Values estimated by a neural network (not calculations).

ML-r2SCAN predicts that ScMgCuAg (space group F-43m) has a plasma frequency of 5.78 eV.

ML-r2SCAN predicts that Ni₄GaSi₇ (space group Cm, monoclinic) has a plasma frequency of 4.74 eV.

ML-r2SCAN predicts that V2Rh (space group C2/m) has a plasma frequency of 3.38 eV.

ML-r2SCAN gives SrZn9Sn4 (space group I4/mcm) a plasma frequency of 3.70 eV.

ML-r2SCAN predicts that TiFeRu (space group Imma) has a plasma frequency of 3.64 eV.

ML-r2SCAN predicts that Ca₂Cu₂Ga (space group C2/m, monoclinic) has a plasma frequency of 3.55 eV.

ML-r2SCAN predicts that YbV₂Si₃Ge₄W₄ (space group P3̄m1, trigonal) has a plasma frequency of 2.51 eV.

ML-r2SCAN gives Y₃Co₇Fe₂ (space group P3̄m1, trigonal) a plasma frequency of 2.66 eV.

ML-r2SCAN gives Sr3Pd3Sn (space group Cmcm) a plasma frequency of 2.76 eV.

ML-r2SCAN gives MgVGa (space group Imma, orthorhombic) a plasma frequency of 2.81 eV.

ML-r2SCAN predicts that In₃Ga₃Co₂Pt₈ (space group R3m, rhombohedral) has a plasma frequency of 3.86 eV.

ML-r2SCAN gives LaPt₂Zn₃ (space group P6/mmm, hexagonal) a plasma frequency of 5.63 eV.

ML-r2SCAN predicts that Sc₆IrTe₂ (space group P6̄2m, hexagonal) has a plasma frequency of 2.00 eV.

ML-r2SCAN gives MnIn2As2Pd6Pt (space group P-1) a plasma frequency of 3.50 eV.

ML-r2SCAN+rVV10 gives Ti₃V₂As₃ (space group P6₃/mcm, hexagonal) a plasma frequency of 2.11 eV.

ML-r2SCAN gives ScRh₃Zn₂ (space group P3̄m1, trigonal) a plasma frequency of 4.98 eV.